# Properties predicted by machine learning for real and hypothetical materials

| Crystal | Space group | Theory | E_coh [eV per atom] |
|---|---|---|---|
| Mn-Ga-Sn-Au compound MnGaSn7Au4 | P-6m2 | ML-r²SCAN | 3.3 |
| Au-Pd-Mn compound AuPd2Mn | Fm-3m | ML-r²SCAN | 4.1 |
| Ba2YbRuO6 (barium ytterbium ruthenium oxide) | Fm-3m | ML-r²SCAN | 5.6 |
| CuAs2 (copper arsenide) | Pbca | ML-r²SCAN | 3.2 |
| Cs2AuNbS4 | Fddd | ML-r²SCAN | 4.1 |
| Si8Te2Ir8Pt | P3121 | ML-r²SCAN | 6.1 |
| C8H6O5Zn | P-3m1 | ML-r2SCAN+rVV10 | 5.2 |
| MgVScN3 | P63mc | ML-r²SCAN | 5.6 |
| Ba3Hg2O5 | P-3m1 | ML-r²SCAN | 4.0 |
| Nb10Mn6C (niobium manganese carbide) | P-31m | ML-r²SCAN | 5.5 |
| Cu3Hg2Ge3 (copper mercury germanide) | P-1 | ML-r²SCAN | 2.9 |
| CaLa2Si2 (calcium lanthanum silicide) | P4/mbm | ML-r²SCAN | 4.6 |
| TiLuS6 (titanium lutetium sulfide) | Pm | ML-r2SCAN+rVV10 | 4.8 |
| C17H12MnTaO4 | P-1 | ML-r2SCAN+rVV10 | 5.5 |
| B11H17N5Se2 | P-1 | ML-r2SCAN+rVV10 | 4.4 |
| Cs2BrF | P4/nmm | ML-r2SCAN+rVV10 | 3.4 |